Estimated by a model fitted to DFT

- tetragonal MoO2(100) on Rh(111): ML-estimated r2SCAN+rVV10 work of separation per unit area 1.89 J m⁻²
- BaMoO3(110) on Ir(110): ML-estimated r2SCAN+rVV10 work of separation per unit area 2.15 J m⁻²